Properties predicted by machine learning (not simulated directly).

Compound  Space group  Theory  Remark  Result
Y3Tm14GaSi7Ir10  P-3c1, no. 165  ML-r2SCAN, quasi-harmonic to first order  -  direction-averaged linear expansion coefficient α_L(300 K) computed with the r2SCAN functional 8.9 ppm/°C
amorphous Si–Al–La–O–N (24.8 at.% Si, 8.5 at.% Al, 3.7 at.% La, 52.9 at.% O and 10.1 at.% N)  -  an ML model of a learned potential  -  mass density ρ_m 2.98 g/cc
Zn0.75Cd0.25S0.1875Se0.125Te0.6875/In0.4375Al0.3125Ga0.25As0.875Sb0.125 on GaP(001)  -  ML-HSE06 with spin–orbit coupling  this method failed a lab check  valence-band offset (first layer minus the second layer) -0.16 eV
Cs2NaP3O9  R3, no. 146  ML-HSE  -  formation energy -2.31 eV atom⁻¹